Properties predicted by machine learning for materials that may not exist

ML-HSE06+SOC run on HgTe/MgTe0.5625S0.4375 heterojunction, coherently strained to (001)-oriented InP (remark: this method failed a lab check) finished: valence band step from MgS0.4375Te0.5625 to HgTe = 1.34 eV
ML-HSE06+SOC run on InP/InSb0.1875P0.8125 heterojunction, coherently strained to (001)-oriented GaSb (remark: this method failed a lab check) finished: valence band step from InP0.8125Sb0.1875 to InP = -0.23 eV
ML-HSE06+SOC run on GaP0.125As0.875/Al0.25Ga0.75As0.5625Sb0.4375 heterojunction, coherently strained to (001)-oriented GaAs (remark: this method failed a lab check) finished: valence band step from Al0.25Ga0.75As0.5625Sb0.4375 to GaAs0.875P0.125 = -0.53 eV
ML-HSE06+SOC run on In0.6875Al0.3125P/Al0.875Ga0.125As on GaAs(110) (remark: this method failed a lab check) finished: valence band step from Al0.875Ga0.125As to In0.6875Al0.3125P = -0.04 eV
ML-HSE06+SOC run on InP0.375As0.625/AlSb0.875As0.125 heterojunction, coherently strained to (001)-oriented In0.0625Al0.9375Sb (remark: this method failed a lab check) finished: valence band step from AlAs0.125Sb0.875 to InAs0.625P0.375 = -0.15 eV
ML-HSE06+SOC run on Cd0.625Zn0.375Se/AlSb heterojunction, coherently strained to (001)-oriented GaSb (remark: this method failed a lab check) finished: valence band step from AlSb to Zn0.375Cd0.625Se = -1.07 eV
ML-HSE06+SOC run on Ga0.125In0.875As/AlAs heterojunction, coherently strained to (001)-oriented GaSb (remark: this method failed a lab check) finished: valence band step from AlAs to In0.875Ga0.125As = 0.22 eV
ML-HSE06+SOC run on GaP0.25As0.75/Ge heterojunction, coherently strained to (001)-oriented Si (remark: this method failed a lab check) finished: valence band step from Ge to GaAs0.75P0.25 = -0.72 eV
ML-HSE06+SOC run on ZnTe0.4375S0.5625/Al0.8125Ga0.1875As0.5625P0.4375 heterojunction, coherently strained to (001)-oriented Hg0.5625Zn0.4375Se (remark: this method failed a lab check) finished: valence band step from Al0.8125Ga0.1875As0.5625P0.4375 to ZnS0.5625Te0.4375 = -0.05 eV
ML-HSE06+SOC run on In0.4375Al0.375Ga0.1875As/In0.0625Al0.8125Ga0.125As0.4375P0.5625 on GaAs(001) (remark: this method failed a lab check) finished: valence band step from In0.0625Al0.8125Ga0.125As0.4375P0.5625 to In0.4375Al0.375Ga0.1875As = 0.59 eV
ML-HSE06+SOC run on InP/Al0.4375In0.5625As heterojunction, coherently strained to (001)-oriented GaSb (remark: this method failed a lab check) finished: valence band step from In0.5625Al0.4375As to InP = -0.15 eV
ML-HSE06+SOC run on In0.1875Al0.8125As0.75P0.25/GaP0.875As0.125 heterojunction, coherently strained to (001)-oriented GaAs (remark: this method failed a lab check) finished: valence band step from GaAs0.125P0.875 to In0.1875Al0.8125As0.75P0.25 = -0.28 eV
ML-HSE06+SOC run on In0.4375Ga0.5625P0.1875Sb0.8125/In0.6875Al0.0625Ga0.25As0.75Sb0.25 heterojunction, coherently strained to (110)-oriented GaSb (remark: this method failed a lab check) finished: valence band step from In0.6875Al0.0625Ga0.25As0.75Sb0.25 to In0.4375Ga0.5625P0.1875Sb0.8125 = 0.35 eV
ML-HSE06+SOC run on InP0.8125As0.1875/GaSb heterojunction, coherently strained to (110)-oriented GaSb (remark: this method failed a lab check) finished: valence band step from GaSb to InAs0.1875P0.8125 = -0.80 eV
ML-HSE06+SOC run on AlN/Al0.6875In0.3125N heterojunction, coherently strained to (0001)-oriented GaN (remark: this method failed a lab check) finished: valence band step from In0.3125Al0.6875N to AlN = -0.52 eV
ML-HSE06+SOC run on In0.25Ga0.75As0.625Sb0.375/GaSb0.9375As0.0625 heterojunction, coherently strained to (001)-oriented InP (remark: this method failed a lab check) finished: valence band step from GaAs0.0625Sb0.9375 to In0.25Ga0.75As0.625Sb0.375 = -0.41 eV
ML-HSE06+SOC run on In0.25Ga0.75As0.625Sb0.375/In0.25Al0.4375Ga0.3125As0.3125Sb0.6875 heterojunction, coherently strained to (001)-oriented InP (remark: this method failed a lab check) finished: valence band step from In0.25Al0.4375Ga0.3125As0.3125Sb0.6875 to In0.25Ga0.75As0.625Sb0.375 = -0.11 eV
ML-HSE06+SOC run on Ga0.5In0.5As/Hg0.1875Zn0.375Mg0.4375S0.4375Se0.5625 heterojunction, coherently strained to (001)-oriented InP (remark: this method failed a lab check) finished: valence band step from Hg0.1875Zn0.375Mg0.4375S0.4375Se0.5625 to In0.5Ga0.5As = 1.13 eV
ML-HSE06+SOC run on GaAs/Al0.125Ga0.875As0.9375P0.0625 heterojunction, coherently strained to (001)-oriented InP (remark: this method failed a lab check) finished: valence band step from Al0.125Ga0.875As0.9375P0.0625 to GaAs = 0.08 eV
ML-HSE06+SOC run on Cd0.6875Zn0.3125S/ZnS0.0625Se0.375Te0.5625 heterojunction, coherently strained to (001)-oriented GaAs (remark: this method failed a lab check) finished: valence band step from ZnS0.0625Se0.375Te0.5625 to Zn0.3125Cd0.6875S = -1.36 eV
ML-HSE06+SOC run on AlN/Al0.6875In0.3125N heterojunction, coherently strained to (0001)-oriented AlN (remark: this method failed a lab check) finished: valence band step from In0.3125Al0.6875N to AlN = -0.85 eV
ML-HSE06+SOC run on Cd0.625Mg0.375S0.5Se0.5/AlSb heterojunction, coherently strained to (001)-oriented ZnTe (remark: this method failed a lab check) finished: valence band step from AlSb to Cd0.625Mg0.375S0.5Se0.5 = -1.70 eV
ML-HSE06+SOC run on In0.75Ga0.25As0.25P0.75/AlSb0.0625As0.9375 heterojunction, coherently strained to (001)-oriented In0.375Al0.625As (remark: this method failed a lab check) finished: valence band step from AlAs0.9375Sb0.0625 to In0.75Ga0.25As0.25P0.75 = 0.04 eV
ML-HSE06+SOC run on Zn0.875Mg0.125S0.6875Se0.25Te0.0625/In0.375Al0.625As0.1875P0.8125 on GaAs(001) (remark: this method failed a lab check) finished: valence band step from In0.375Al0.625As0.1875P0.8125 to Zn0.875Mg0.125S0.6875Se0.25Te0.0625 = -0.44 eV
ML-HSE06+SOC run on In0.3125Ga0.6875As/In0.375Al0.625As0.125P0.875 on InP(001) (remark: this method failed a lab check) finished: valence band step from In0.375Al0.625As0.125P0.875 to In0.3125Ga0.6875As = 0.56 eV
ML-HSE06+SOC run on In0.5Ga0.5As0.9375Sb0.0625/MgSe0.375S0.625 heterojunction, coherently strained to (001)-oriented InP (remark: this method failed a lab check) finished: valence band step from MgS0.625Se0.375 to In0.5Ga0.5As0.9375Sb0.0625 = 2.07 eV
ML-HSE06+SOC run on GaAs/GaAs on GaAs(001) (remark: this method failed a lab check) finished: valence band step from the second layer to the first layer = 0.00 eV
ML-HSE06+SOC run on Ga0.375Al0.625As/Ga0.125Al0.875As heterojunction, coherently strained to (001)-oriented AlP (remark: this method failed a lab check) finished: valence band step from Al0.875Ga0.125As to Al0.625Ga0.375As = 0.17 eV
ML-HSE06+SOC run on InSb0.625P0.375/Hg0.1875Zn0.8125Se0.25Te0.75 heterojunction, coherently strained to (001)-oriented In0.8125Al0.1875Sb (remark: this method failed a lab check) finished: valence band step from Hg0.1875Zn0.8125Se0.25Te0.75 to InP0.375Sb0.625 = 0.23 eV
ML-HSE06+SOC run on Cd0.1875Mg0.8125S0.3125Se0.6875/Al0.3125Ga0.6875As0.8125Sb0.1875 heterojunction, coherently strained to (110)-oriented Si0.75Ge0.25 (remark: this method failed a lab check) finished: valence band step from Al0.3125Ga0.6875As0.8125Sb0.1875 to Cd0.1875Mg0.8125S0.3125Se0.6875 = -1.92 eV
ML-HSE06+SOC run on AlSb/Al0.8125In0.1875Sb heterojunction, coherently strained to (001)-oriented In0.0625Ga0.9375Sb (remark: this method failed a lab check) finished: valence band step from In0.1875Al0.8125Sb to AlSb = -0.14 eV
ML-HSE06+SOC run on Mg0.4375Zn0.5625Se/In0.75Al0.25As0.8125P0.1875 heterojunction, coherently strained to (001)-oriented GaAs0.0625P0.9375 (remark: this method failed a lab check) finished: valence band step from In0.75Al0.25As0.8125P0.1875 to Zn0.5625Mg0.4375Se = -1.29 eV